Machine-learning estimates, not calculations

Q: What does surrogate HSE06 give for strontium in place of one silicon atom next to a vacant silicon site in HfSiO4 (I41/amd)?
A: The binding energy for E_F pinned at the conduction band's bottom is -1.44 eV.

Task: estimate the ML-estimated HSE06 result for an extra, interstitial Cr atom beside Zn substituting for Ge in quartz-type GeO2.
Answer: binding energy of the pair in charge state +2 1.75 eV

Task: estimate the ML-estimated HSE06 result for W on interstitial sites [+1] in MoS2 (P63/mmc) (bulk 2H).
Answer: migration barrier 1.28 eV

Task: estimate the surrogate HSE06 result for an interstitial Cr atom as a nearest neighbour of an interstitial O atom in α-Al2O3.
Answer: association energy for Cr_i(+1) + O_i(-1) → Cr_i–O_i(0) 2.49 eV

Q: What does surrogate HSE06 give for an extra, interstitial Na atom beside a C vacancy in 4H-SiC (P63mc) (remark: shallow levels aren't counted)?
A: The location of ε(+3/+2) above the valence band edge is 0.85 eV.

Task: estimate the ML-estimated HSE06 result for Lu on B's site next to S on N's site in cubic BN (remark: shallow levels aren't counted).
Answer: ε(0/-1) referenced to the valence band edge 5.69 eV

Q: What does ML-predicted HSE06 give for an interstitial Fe atom and a single Zn atom replacing Ga on neighbouring sites in CuAu-I ordered InGaAs2 (P-4m2) (an ordered alloy)?
A: The pair binding energy at total charge 0 is 0.45 eV.

Q: What does ML-HSE06 give for Na at a Zr site next to Sc in place of one Zr atom in monoclinic ZrO2?
A: The complex binding energy with E_F at mid-gap is -0.46 eV.